Calculated results with some random noise added

1. 4H-silicon carbide, Mg_{i} migration, doubly positive: approximate r2SCAN energy barrier for migration within the (0 0 1) plane 2.26 eV